Machine-learning estimates, not calculations

Fe$_2$O$_3$(10-11) [R-3c]/GaF$_3$(01-12) [R-3c] stack by surrogate r²SCAN+rVV10 => work of separation 0.86 J/m²
HfB$_2$(10-11) [P6/mmm]/InSb(100) [F-43m] stack by surrogate r²SCAN+rVV10 (remark: this method failed a lab check: work of separation) => work of separation 1.99 J/m²
TmIn$_3$(110) [Pm-3m]/MgPd(110) [Pm-3m] stack by surrogate r²SCAN+rVV10 => work of separation 2.22 J/m²
LaAsTe(001) [Pnma]/Ag$_2$BaS$_2$(0001) [P-3m1] stack by surrogate r²SCAN+rVV10 => work of separation 1.03 J/m²
C2/m Nb2Se(100) on R-3c Cr2O3(01-12) by surrogate r²SCAN+rVV10 (remark: this method failed a lab check: work of separation) => work of separation 1.74 J/m²
ZrTe(10-10) [P-6m2]/MoO$_3$(100) [Pnma] stack by surrogate r²SCAN+rVV10 (remark: this method failed a lab check: work of separation) => work of separation 0.83 J/m²
TaAs$_2$(20-1) [C2/m]/Pt$_5$Se$_4$(001) [P2$_1$/c] stack by surrogate r²SCAN+rVV10 => work of separation 1.35 J/m²
TiSi(110) [Pnma]/RuP$_2$(010) [Pnnm] stack by surrogate r²SCAN+rVV10 (remark: this method failed a lab check: work of separation) => work of separation 2.63 J/m²